Predictions of a model fitted to DFT for known or invented materials (not calculations).

## PtSn2(110)/SrMg2As2(0001)
ML-r²SCAN+rVV10 with HSE06 band edges results
remark: this method failed a lab check
barrier height Φ_Bn: 1.14 eV

## Hf(0001)/TmOI(001)
ML-r²SCAN+rVV10 with HSE06 band edges results
remark: this method failed a lab check; 4f levels left out
barrier height Φ_Bn: 0.73 eV